Estimates for ideal, clean interfaces

P4/mmm PdHg(101) on Pm-3m ScAl3(111) by ML-r2SCAN+rVV10 → ideal work of separation (W_sep) 2.8 J m-2
film of silica(101) [I-42d] on disilicon dinitride oxide (010) [Cmc2_1] by ML-r2SCAN+rVV10 → ideal work of separation (W_sep) 2.9 J m-2
film of ditungsten carbide (010) [Pbcn] on Sr2ZnN2(110) [I4/mmm] by ML-r2SCAN+rVV10 (remark: this method failed a lab check: work of separation) → ideal work of separation (W_sep) 3.2 J m-2
film of Bi4Se3(0001) [R-3m] on barium peroxide (001) [I4/mmm] by ML-r2SCAN+rVV10 (remark: this method failed a lab check: work of separation) → ideal work of separation (W_sep) 0.4 J m-2
Fm-3m LaSb(100) on Fm-3m SrO(100) by ML-r2SCAN+rVV10 (remark: this method failed a lab check: work of separation) → ideal work of separation (W_sep) 0.6 J m-2
film of strontium selenide (100) [Fm-3m] on calcium magnesium nitride (0001) [P-3m1] by ML-r2SCAN+rVV10 → ideal work of separation (W_sep) 0.6 J m-2
P21/c MoO2(010) on P63/mmc Ta4AlC3(0001) by ML-r2SCAN+rVV10 → ideal work of separation (W_sep) 3.8 J m-2
film of FeNi3(110) [Pm-3m] on carbon(0001) [P6_3/mmc] by ML-r2SCAN+rVV10 → ideal work of separation (W_sep) 0.9 J m-2
I-42m Cu2ZnGeSe4(001) on I4/mcm AgAuF4(100) by ML-r2SCAN+rVV10 → ideal work of separation (W_sep) 0.5 J m-2
film of strontium hafnate (001) [Pnma] on platinum diarsenide (110) [Pa-3] by ML-r2SCAN+rVV10 → ideal work of separation (W_sep) 1.3 J m-2
interface between cerium(001) and tantalum carbide (001) (rock salt structure) by ML-r2SCAN+rVV10 (remark: this method has passed no lab check, and failed one on pairs that react) → separation work 2.4 J m-2
film of InGaAs2(001) [P-4m2] [zincblende (100)] on magnesium phosphide (100) [Ia-3] by ML-r2SCAN+rVV10 → ideal work of separation (W_sep) 1 J m-2